Q: What does ML-r²SCAN with HSE06 band edges give for the point defect V_Fe in Fe3CrO4 in P6_3 (under the most favorable growth conditions for the defect) (remark: further charges may be stable)?
A: The defect formation enthalpy with the Fermi energy at midgap is 0.4 eV.

Q: What does ML-r²SCAN+rVV10 give for CuSbTe2As4S30 in P2 (calculated at 300 K)?
A: The isotopically pure lattice thermal conductivity is 0.7 W/(m K).

Q: What does ML-r²SCAN+rVV10 give for amorphous Ti0.53Sr0.35P0.07La0.05O1.66 (remark: a learned potential made the glass)?
A: The ΔE_form is -3.4 eV/atom.

Q: What does ML-r2SCAN meta-GGA give for YBi7Mo8Cl8O32 in Pnma?
A: The K_0 is 45 GPa.

Q: What does ML-r²SCAN+rVV10 give for BAs (110) with a Fe (110) overlayer (remark: this method failed a lab check)?
A: The ideal work of separation (W_sep) is 2.9 J/m2.

Q: What does ML-r2SCAN meta-GGA give for Rb2Ir3Pt7Si5 in C2?
A: The shear modulus G is 38 GPa.

Task: estimate the ML-r²SCAN with HSE06 band edges result for the ZrCr2–c-BN (110) interface (remark: this method failed a lab check).
Answer: Schottky barrier Φ_n 3.0 eV

Q: What does ML-r²SCAN with HSE06's shift give for amorphous Y54Si46 oxynitride with 35% N (remark: a learned potential made the glass; this method failed a lab check)?
A: The estimated Tauc bandgap E_g is 4.4 eV.

Task: estimate the ML-r2SCAN meta-GGA result for Mg8Be3ZnTe4Se8 in P1.
Answer: shear modulus G 22 GPa

Task: estimate the ML-r2SCAN meta-GGA result for ordered Rb0.5K1.5CdPb in Pm.
Answer: estimated band gap 0.2 eV

Q: What does ML-HSE06 + spin-orbit coupling give for the junction between In0.1875Ga0.8125As0.6875Sb0.3125 and InGaP (In fraction 0.1875), (001) orientation, at the in-plane lattice constant of InAs (remark: this method failed a lab check)?
A: The CBM of In0.1875Ga0.8125P relative to In0.1875Ga0.8125As0.6875Sb0.3125 is 0.2 eV.

Q: What does ML-r²SCAN+rVV10 with HSE06 band edges give for the point defect Se_Sn in GeSnSe3 in C2/m (under the most favorable growth conditions for the defect) (remark: further charges may be stable)?
A: The defect formation enthalpy with the Fermi energy at midgap is 1.4 eV.

Task: estimate the ML-HSE06 + spin-orbit coupling result for Al0.5625Ga0.4375As0.0625P0.9375/Ge on Ge(001) (remark: this method failed a lab check).
Answer: VBM of Al0.5625Ga0.4375As0.0625P0.9375 relative to Ge -1.2 eV

Task: estimate the ML-r²SCAN+rVV10 result for BaCaCdBi2 in Cmc2_1 (remark: without LO-TO splitting).
Answer: highest Γ-point phonon frequency 197 cm^-1

Q: What does ML-HSE06 + spin-orbit coupling give for the junction between Zn0.5Mg0.5Se0.75Te0.25 and Hg0.1875Cd0.125Mg0.6875Se, (001) orientation, at the in-plane lattice constant of ZnS0.4375Te0.5625 (remark: this method failed a lab check)?
A: The VBM of Zn0.5Mg0.5Se0.75Te0.25 relative to Hg0.1875Cd0.125Mg0.6875Se is 0.4 eV.

Q: What does ML-HSE06+D3 give for In8Ga3Si3Te9P3S2 in I4mm?
A: The ΔH_f is -0.3 eV/atom.

Q: What does ML-r²SCAN and HSE06 give for Na3Al(CO3)3 in I-42m?
A: The total (electronic + ionic) dielectric constant is 5.8.

Q: What does ML-r²SCAN+rVV10 give for amorphous carbon-hydrogen (65 at.% C and 35 at.% H, 3.156 g/cm3) (remark: a learned potential made the glass)?
A: The ΔE_form is 0.4 eV/atom.

Task: estimate the ML-BEEF-vdW, on RPBE's structures result for the (0001) surface of TaCd3 in R-3m.
Answer: BEEF-vdW oxygen adsorption energy E_ads 0.8 eV

Task: estimate the ML-r²SCAN+U+rVV10 result for MoAs2O7 in P2_1.
Answer: shear modulus G 26 GPa

Q: What does ML-r2SCAN meta-GGA give for a dilute Pd solute in platinum?
A: The heat of solution with respect to the pure elemental solute is -0.2 eV.

Q: What does ML-r2SCAN meta-GGA give for SiO2/HfO2 (amorphous, oxide dipole layer with Li/In = 75/25) (remark: a learned potential made the glass; this method failed a lab check; the HfO2 is largely crystalline)?
A: The V_t shift is -0.76 V.

Task: estimate the ML-r²SCAN with hybrid band edges result for SiGe3 covered by a-Tm0.6Zr0.4O1.7 (remark: a learned potential made the glass; this method failed a lab check; 4f levels left out).
Answer: CBM of Tm0.6Zr0.4O1.7 relative to SiGe3 2.3 eV

Q: What does ML-r²SCAN+rVV10 with HSE06 band edges give for LaGaO3 (010) with a Pt (111) overlayer?
A: The Schottky barrier Φ_n is 3.3 eV.